| crystal | space group | system | method | remark | result |
|---|---|---|---|---|---|
| amorphous Ta₀.₅₉N₀.₄₁ (ρ = 2.305 g/cm³) | - | - | ML-DFT-r2SCAN | a learned potential made the glass | low-frequency dielectric constant 17.8 |
| hexagonal La₃AuGeS₇ | P6₃, #173 | (112̄0) slab, from the bulk band edges | ML-DFT-r2SCAN | - | valence band maximum below the vacuum level 4.53 eV |
| Ta2Ni on CdTe(110) | - | - | ML-r2SCAN with HSE06 band edges | this method failed a lab check | n-type Schottky barrier -0.03 eV |
| AgRhO2 | P4 | temperature: 300 | ML-r2SCAN+rVV10 | - | average LTC at room temperature excluding isotope scattering, from r2SCAN Boltzmann transport calculations 20.5 W/(m K) |
| amorphous As₀.₄₁Se₀.₃₈Ge₀.₁₇S₀.₀₄ | - | - | ML-DFT-HSE06 | a learned potential made the glass | estimated energy gap excluding band tails 1.98 eV |
| In₀.₇₅Al₀.₁₈₇₅Ga₀.₀₆₂₅As–In₀.₁₈₇₅Al₀.₇₅Ga₀.₀₆₂₅As₀.₂₅Sb₀.₇₅ heterointerface (substrate: InAs(001)) | - | - | ML-HSE06 + spin-orbit coupling | this method failed a lab check | conduction band offset Ec(In₀.₁₈₇₅Al₀.₇₅Ga₀.₀₆₂₅As₀.₂₅Sb₀.₇₅) − Ec(In₀.₇₅Al₀.₁₈₇₅Ga₀.₀₆₂₅As) 1.13 eV |
| Hg | R-3m | dilute Al solute | ML-r2SCAN+rVV10 | - | solution energy referenced to the solute's elemental chemical potential 0.33 eV |
| orthorhombic MgV₄O₅ | Cmc2₁, #36 | - | ML-r2SCAN+U | - | shear modulus G 100 GPa |